Note: every value here is a machine-learned estimate of the named method's result; none was calculated or measured. Some random noise has been added.

We consider an interstitial N atom where Hf (hcp) meets Ge(110) (remark: an idealized interface), for which the ML-estimated DFT (r2SCAN) solute segregation energy (energy with the dopant at its preferred interface site less that with it in the semiconductor) is about -2.8 eV.
The ML-estimated DFT (r2SCAN) functional places the solute segregation energy (energy with the dopant at its preferred interface site less that with it in the semiconductor) for one Hf atom in an interstitial position at an interface site in the a-La0.6Al0.4O1.5/Ge(100) stack (remark: an idealized interface; a learned potential made the glass) at about -6.19 eV.
For the Pb(111)/Nb-terminated NbB2(0001) interface after the addition of Ti at 6.7 atoms per nm² (remark: not checked against measurements), the relaxed adhesion energy (work per area to split the interface, minimized over which surface keeps the impurity) expected from ML-estimated DFT (r2SCAN) is 2.21 J/m².
The dopant segregation energy (best interface site relative to the semiconductor interior, negative if the interface is preferred) for Bi substituting for Si at the junction of Li and Si(100) (remark: an idealized interface), according to ML-estimated DFT (r2SCAN), is about -0.94 eV.
Entry for Li(110) in contact with AlN(11-20) across an interface containing 12.2 atoms of F per square nanometre (remark: not checked against measurements): ML-estimated DFT (r2SCAN) impurity-modified work of separation = 1.8 J/m².
